Surrogate-model predictions

compound & symmetry & system & functional & remark & result \\
\hline
4H-SiC & - & V_C-Li_i complex & ML-HSE06 & shallow levels aren't counted & (+1/0) level measured from the valence band maximum 1.84 eV \\
Cu2O & - & mobile interstitial Fe with charge +2, cuprite & ML-r2SCAN & - & activation energy for migration 0.6 eV \\
α-quartz SiO2 & - & Te substituting for O in the first coordination shell of Ge occupying one Si site & surrogate HSE06 & - & energy lowering upon pairing, Ge_Si(0) + Te_O(+1) → Ge_Si–Te_O(+1) 0.74 eV \\
ZnTe & F-43m & interstitial Ti diffusion, zinc-blende, charge 0 & estimated HSE06 & - & migration barrier 1.17 eV \\
polar orthorhombic HfO2 & - & P on the O sublattice next to the Mg_Hf substitutional defect & ML-HSE06 & shallow levels aren't counted & transition level above valence band (+1/-1) 3.08 eV \\
bixbyite Sc2O3 & - & Cu on interstitial sites, q = +1 & estimated r2SCAN & - & migration barrier 1.07 eV \\
tetragonal SrTiO3 & - & interstitial Cl in the first coordination shell of the Mg_Ti substitutional defect & estimated HSE06 & - & neutral-state association energy 1.28 eV \\
β-Ga2O3 & C2/m & O at an interstitial site immediately neighbouring an extra C atom between lattice sites & ML-predicted HSE06 & - & binding energy of the 0 complex 2.39 eV \\
orthorhombic Si2N2O & - & complex of a single Sc atom replacing Si and the Zn-on-Si substitution at nearest-neighbour separation & estimated HSE06 & - & neutral binding energy 0.83 eV \\
TiO2 & I41/amd & migration of interstitial molybdenum, anatase, charge +6 & ML-predicted HSE06 & - & diffusion barrier 2.35 eV \\
tetragonal ZrO2 & - & Nb_i^0 & estimated r2SCAN & - & hopping barrier for long-range diffusion 1.82 eV \\
bixbyite In2O3 & Ia-3 & K_In-Sn_In pair & ML-HSE06 & shallow levels aren't counted & thermodynamic charge transition level (+1/0) from the valence band 0.64 eV \\
Si & - & mobile interstitial Sb carrying total charge 0, diamond-cubic & ML-r2SCAN & - & long-range migration barrier 0.75 eV \\
rock-salt TiN & - & Cd_Ti–V_Ti pair & estimated r2SCAN & - & hopping barrier for long-range diffusion 3.38 eV \\
rock-salt MgO & - & Ga_Mg-Zn_Mg complex & estimated HSE06 & shallow levels aren't counted & transition level above valence band (+1/-1) 5.63 eV \\
hexagonal La2O3 & - & O on La's site next to interstitial Cl & ML-estimated HSE06 & shallow levels aren't counted & location of ε(0/-2) above the valence band edge 2.87 eV \\